Formula & Symmetry & Method & Color coordinate L* \\
\hline
SrGaIrO5 & C2/c & ML-r²SCAN & 48.1 \\